## (201)-oriented Sm₃Ti₃O₈Se₂ surface (space group P2₁/m, no. 11), from the bulk band edges
ML-HSE results
remark: 4f levels left out
ionization potential (IP): 4.7 eV

## CaLa on a-Al₂O₃
ML-r²SCAN results
remark: a learned potential made the glass; this method failed a lab check
metal gate effective work function: 3.3 eV